Approximate values from a learned model for possibly hypothetical materials:

1L-BiOCl on a Rh (100) electrode by ML-r2SCAN+rVV10 → work of adhesion W_adh for rigid separation 0.8 J/m2
glassy germanium-arsenic-antimony-selenium-sulfur (7 at.% Ge, 32 at.% As, 8 at.% Sb, 9 at.% Se and 44 at.% S) by ML-r2SCAN+D3 (remark: a learned potential made the glass) → predicted band gap (tail states excluded) 1.9 eV
C6H14O5 in #4 by ML-r2SCAN+rVV10 (remark: without LO-TO splitting) → ω_max(Γ) 3322 cm⁻¹
K4RbInV4O14 in #161 by ML-r2SCAN+U → bulk modulus 44 GPa
1L-TiS3 on a TiC (100) electrode by ML-r2SCAN+rVV10 → work of adhesion W_adh for rigid separation 0.5 J/m2
melt-quenched amorphous zirconium-copper-tungsten-lead (61 at.% Zr, 23 at.% Cu, 9 at.% W and 7 at.% Pb) by ML-DFT-r2SCAN (remark: a learned potential made the glass; the modulus is about 15% above a fully relaxed glass's) → modulus of elasticity 74 GPa
ZnNiS2 in #166 by ML-GW (G0W0 from r2SCAN) → predicted electronic band gap 1.0 eV
ZnAs2O4 in #14, Al_Zn defect by ML-DFT-HSE06 (remark: further charges may be stable) → (+1/0) thermodynamic transition level above the valence band edge 3.8 eV
glassy (Al0.82La0.18)2O3 by ML-r2SCAN+rVV10 (remark: a learned potential made the glass) → modulus of elasticity 125 GPa
1L-PbI2 on a NbS2 electrode by ML-r2SCAN+rVV10 with HSE06 band edges (remark: this method failed a lab check) → electron injection barrier 1.9 eV
BaGaAlSe4 in P4/nbm by ML-r2SCAN+rVV10 (remark: without LO-TO splitting) → ω_max(Γ) 396 cm⁻¹
Y5Ru4Te5 in #85 by ML-r2SCAN+rVV10 → rigidity modulus 42 GPa
K3RbCdAs2 in #166 by ML-DFT-r2SCAN → ε_∞ (r2SCAN) 4.9
La6CrC2S14 in #1 by ML-DFT-r2SCAN → predicted electronic band gap 0.6 eV
KSbO3/CaZr0.75Ti0.25O3 on BiAlO3(001) by an ML model of a dielectric-dependent hybrid with spin–orbit coupling (remark: this method failed a lab check) → valence band offset E_v(KSbO3) − E_v(CaZr0.75Ti0.25O3) -0.5 eV
β-(In0.125Ga0.875)2O3/β-Al0.25In0.5Ga1.25O3 heterostructure, coherently strained to (001)-oriented β-Ga2O3 by an ML model of a dielectric-dependent hybrid with spin–orbit coupling (remark: this method failed a lab check) → conduction band offset E_c(β-Al0.25In0.5Ga1.25O3) − E_c(β-In0.25Ga1.75O3) 0.0 eV
TbNiBC in P4/nmm by ML-DFT-r2SCAN → plasma energy ħω_p 3.2 eV
PdHg (101)/Y3TaO7 (110) interface by ML-r2SCAN+rVV10 (remark: this method failed a lab check) → ideal work of separation (W_sep) 0.9 J/m2
AlYN2 in #122 by ML-DFT-r2SCAN → ε_∞ (r2SCAN) 5.5
monolayer SnS2 on Al(111) by ML-r2SCAN+rVV10 with HSE06 band edges (remark: this method failed a lab check) → electron injection barrier 0.9 eV
double-layer YPS4 by ML-r2SCAN+rVV10 (remark: this method failed a lab check) → work of adhesion (W_ad) 0.22 J/m2
TiSiGeS6 in P-43n, Ge on S's site, in the growth that favours it most by ML-r2SCAN with HSE06 band edges (remark: further charges may be stable) → energy of defect formation with the Fermi level at the gap centre 1.6 eV
glassy germanium-antimony-selenium (32 at.% Ge, 5 at.% Sb and 63 at.% Se) by an ML model of a learned potential → mass per unit volume 4.3 g/cm3
CaZn4Ge2 in #10, (001)-oriented surface by ML-DFT-PBEsol → workfunction 3.7 eV
glassy germanium-arsenic-tellurium-selenium (18 at.% Ge, 34 at.% As, 39 at.% Te and 9 at.% Se) by an ML model of a learned potential → mass per unit volume 5.0 g/cm3
PrNiGe2 in #63 by ML-DFT-r2SCAN → formation enthalpy -0.8 eV per atom
SrBi2Sb7Rh7S32 in #12 by ML-r2SCAN+rVV10 (remark: without LO-TO splitting) → ω_max(Γ) 391 cm⁻¹
interface between InTaO4 and 1L-MoS2 by ML-r2SCAN with hybrid band edges (remark: a learned potential made the glass; this method failed a lab check) → electron barrier height 0.7 eV
NbCr2B4 in Immm by ML-r2SCAN, quasi-harmonic to first order → direction-averaged linear expansion coefficient α_L(300 K) computed with the r2SCAN functional 6 ×10⁻⁶ K⁻¹
CrTe2 in #12, (001)-oriented surface by ML-r2SCAN+D4 → workfunction 5.3 eV
K2HfO3 in #193, Hf_i defect by ML-DFT-HSE06 (remark: further charges may be stable) → (0/-1) thermodynamic transition level above the valence band edge 5.2 eV
PbTeO3 in P21/m, (10-2) surface by ML-r2SCAN+rVV10 → E_surf 0.4 J/m2